compound & symmetry & system & functional & surface energy [J/m2] \\
\hline
cubic intermetallic InGa$_{16}$Cu$_4$Mo$_3$ & F$\bar{4}$3m, no. 216 & (111) facet & ML-r2SCAN & 1.01 \\